Estimates for ideal, clean interfaces

1. Pm-3m PrB6(111) on P-31c Ti6O(0001): ML-r²SCAN+rVV10 interfacial work of separation 3.78 J/m²
2. La (001)/N-terminated TaN (11−21) (ε-TaN structure): ML-r²SCAN+rVV10 (remark: this method has passed no lab check, and failed one on pairs that react) interfacial work of separation 3.14 J/m²
3. NiSb (10-11) (P6_3/mmc) on a LaOS (111) (Cmce) substrate: ML-r²SCAN+rVV10 (remark: this method failed a lab check: work of separation) interfacial work of separation 1.23 J/m²
4. C2/m Hf2Te(001) on I-42d CaGeN2(001): ML-r²SCAN+rVV10 (remark: this method failed a lab check: work of separation) interfacial work of separation 1.31 J/m²
5. R3m BaTiO3(11-20) on R-3m RbErS2(10-14): ML-r²SCAN+rVV10 interfacial work of separation 0.81 J/m²
6. ThN (100) (Fm-3m) on a Li3PO4 (100) (Pnma) substrate: ML-r²SCAN+rVV10 (remark: this method failed a lab check: work of separation) interfacial work of separation 0.84 J/m²
7. CrB4 (100) (Pnnm) on a TaVO5 (100) (Pnma) substrate: ML-r²SCAN+rVV10 (remark: this method failed a lab check: work of separation) interfacial work of separation 2.13 J/m²
8. Sr3GaN3 (0001) (P6_3/m) on a Cs2TeBr6 (111) (Fm-3m) substrate: ML-r²SCAN+rVV10 interfacial work of separation 0.57 J/m²
9. ZrRh3 (110) (Pm-3m) on a SrN2O6 (110) (Pa-3) substrate: ML-r²SCAN+rVV10 (remark: this method failed a lab check: work of separation) interfacial work of separation 2.14 J/m²
10. Tb2O2Te (102) (I4/mmm) on a RbNdO2 (10-14) (R-3m) substrate: ML-r²SCAN+rVV10 interfacial work of separation 0.88 J/m²
11. TlBr (110) (Pm-3m) on a MgTe2 (110) (Pa-3) substrate: ML-r²SCAN+rVV10 interfacial work of separation 0.59 J/m²
12. Ti5Se4 (100) (I4/m) on a CaCrO4 (101) (I4_1/amd) substrate: ML-r²SCAN+rVV10 (remark: this method failed a lab check: work of separation) interfacial work of separation 0.96 J/m²
13. I-43d Y2C3(100) on Fm-3m Al(110): ML-r²SCAN+rVV10 interfacial work of separation 1.76 J/m²
14. LiAlGe (110) (F-43m) on a RbNdS2 (10-14) (R-3m) substrate: ML-r²SCAN+rVV10 interfacial work of separation 0.65 J/m²
15. Zr3Ge (100) (P4_2/n) on a Rb2Se3 (010) (Cmc2_1) substrate: ML-r²SCAN+rVV10 (remark: this method failed a lab check: work of separation) interfacial work of separation 2.06 J/m²
16. Ca (100) (Fm-3m) on a Sc2C (0001) (P-3m1) substrate: ML-r²SCAN+rVV10 interfacial work of separation 1.4 J/m²
17. CoSi (110) (P2_13) on a DyH2 (110) (Fm-3m) substrate: ML-r²SCAN+rVV10 interfacial work of separation 1.97 J/m²
18. Li (110) (Im-3m) on an Y2BiO2 (101) (I4/mmm) substrate: ML-r²SCAN+rVV10 interfacial work of separation 1.49 J/m²
19. K2S3 (110) (Cmc2_1) on a CaIn2P2 (0001) (P6_3/mmc) substrate: ML-r²SCAN+rVV10 interfacial work of separation 0.7 J/m²
20. Zr3AlN (010) (Cmcm) on a Cu2HgGeS4 (110) (I-42m) substrate: ML-r²SCAN+rVV10 (remark: this method failed a lab check: work of separation) interfacial work of separation 3.49 J/m²
21. Fm-3m TaN(100) on Fm-3m CsH(110): ML-r²SCAN+rVV10 (remark: this method failed a lab check: work of separation) interfacial work of separation 0.4 J/m²
22. K3AuO (110) (Pm-3m) on a RbYS2 (10-14) (R-3m) substrate: ML-r²SCAN+rVV10 interfacial work of separation 0.33 J/m²
23. I4/m CsAgO(110) on Pnma LaAsTe(001): ML-r²SCAN+rVV10 interfacial work of separation 0.63 J/m²
24. Tc (0001) (P6_3/mmc) on a LaSe (100) (Fm-3m) substrate: ML-r²SCAN+rVV10 interfacial work of separation 2.06 J/m²
25. TiN (001)/Nb-terminated Nb2AlC (0001) (211 MAX structure): ML-r²SCAN+rVV10 (remark: this method has passed no lab check, and failed one on pairs that react) interfacial work of separation 3 J/m²
26. PbClF (001) (P4/nmm) on a Cs2O (10-14) (R-3m) substrate: ML-r²SCAN+rVV10 interfacial work of separation 0.37 J/m²
27. ThNiSn (110) (F-43m) on a Bi2S3 (100) (Pnma) substrate: ML-r²SCAN+rVV10 interfacial work of separation 1.65 J/m²
28. Fm-3m Co2FeAl(111) on Pnma MoGe2(101): ML-r²SCAN+rVV10 interfacial work of separation 3.85 J/m²
29. Im-3m W(110) on Imm2 SrSi6N8(110): ML-r²SCAN+rVV10 (remark: this method failed a lab check: work of separation) interfacial work of separation 3.73 J/m²
30. LaPd3 (111) (Pm-3m) on a Nb2AlC (0001) (P6_3/mmc) substrate: ML-r²SCAN+rVV10 interfacial work of separation 3.83 J/m²
31. P21/c Co2Al9(101) on I4/mcm KN3(100): ML-r²SCAN+rVV10 (remark: this method failed a lab check: work of separation) interfacial work of separation 0.73 J/m²
32. Ba2ZrO4 (001) (I4/mmm) on a MoTe2 (0001) (P6_3/mmc) substrate: ML-r²SCAN+rVV10 interfacial work of separation 0.39 J/m²